Estimates, from a fitted model

Columns: ML-estimated thermal conductivity [W/(m K)]; ML-estimated volume per atom [Å³]; ML-estimated linear thermal expansion coefficient [10⁻⁶/K]; ML-estimated hardness H [GPa]
Cs2Pt3Se4 1.3, 29, 25.8, 1.4
Tl5Nb2Se4Br9 0.36, 30, 28.4, 0.71
CuCr1.34Sn0.66S4 1.4, 18.2, 10.7, 3.8
SrZnSnSe4 0.8, 28, 13.8, 2.0
HoGe2HO6 3.1, 11.7, 7.0, 7.2
RbY(MoO4)2 2.6, 15.8, 14.7, 3.6
Ce0.66La0.34O1.915 6.8, 14.1, 11.0, 7.4
Br6Cs1.8Rb0.2Sn (#14) 0.51, 36, 38.1, 0.65
Ni(InSe2)2 2.4, 25, 12.1, 2.0
YRhO3 5.5, 11.3, 8.3, 13
HfH5O5N3 (#2) 1.4, 10.1, 24.0, 1.1
Ho2S 11, 24, 12.2, 2.6
S0.04Te0.16ZnP2 4.0, 20, 7.9, 6.6
TlAg9Se5 0.19, 22, 21.9, 0.55
Li5RbAg3GaSe6 0.62, 22, 21.1, 1.4
ZnGeSb2 7.4, 28, 7.6, 4.0